Predictions of a model fitted to DFT for materials that may not exist.

Al and Ir on each other's sites in Ir2Al9 (space group P21/c) (charge: 0) was studied in ML-r2SCAN meta-GGA, where its formation energy of a pair of neighbouring anti-site defects equals 2.42 eV.

Within ML-r2SCAN meta-GGA, one gold and one magnesium atom with their lattice sites swapped in MgAu2 (space group Immm) (charge: 0) is found to have a formation energy of a pair of neighbouring anti-site defects of 0.98 eV.

One arsenic and one titanium atom with their lattice sites swapped in Ti8AsPN6 (space group P4mm) (charge: 0) was studied in ML-r2SCAN meta-GGA, where its formation energy of a pair of neighbouring anti-site defects equals 5.49 eV.

One titanium and one gold atom with their lattice sites swapped in Ti3CoAu (space group Cmcm) (charge: 0) was studied in ML-r2SCAN meta-GGA, where its formation energy of a pair of neighbouring anti-site defects equals 1.10 eV.

One boron and one yttrium atom with their lattice sites swapped in Y2B3 (space group Cmcm) (charge: 0) was studied in ML-r2SCAN meta-GGA, where its formation energy of a pair of neighbouring anti-site defects equals 6.89 eV.

Ag and Be on each other's sites in AgBe2GaSe4 (space group I-42m) (charge: 0) was studied in ML-r2SCAN meta-GGA, where its formation energy of a pair of neighbouring anti-site defects equals 0.35 eV.

One sodium and one germanium atom with their lattice sites swapped in olivine-type NaTbGeO4 (charge: 0) was studied in ML-r2SCAN meta-GGA, where its formation energy of a pair of neighbouring anti-site defects equals 3.64 eV.

Within ML-r2SCAN meta-GGA, one scandium and one rhodium atom with their lattice sites swapped in Sc8RhSn2 (space group Immm) (charge: 0) is found to have a formation energy of a pair of neighbouring anti-site defects of 1.60 eV.

Within ML-r2SCAN meta-GGA, one nitrogen and one oxygen atom with their lattice sites swapped in Cs3NSO3 (space group R3c) (charge: 0) is found to have a formation energy of a pair of neighbouring anti-site defects of 1.66 eV.

Within ML-r2SCAN meta-GGA, one cobalt and one indium atom with their lattice sites swapped in Co8In (space group I4/mmm) (charge: 0) is found to have a formation energy of a pair of neighbouring anti-site defects of 0.03 eV.

One niobium and one zinc atom with their lattice sites swapped in ZnNb15 (space group Cmmm) (charge: 0) was studied in ML-r2SCAN meta-GGA, where its formation energy of a pair of neighbouring anti-site defects equals 0.05 eV.

One calcium and one bismuth atom with their lattice sites swapped in CaBi2O4 (space group C2/m) (charge: 0) was studied in ML-r2SCAN+rVV10, where its formation energy of a pair of neighbouring anti-site defects equals 0.88 eV.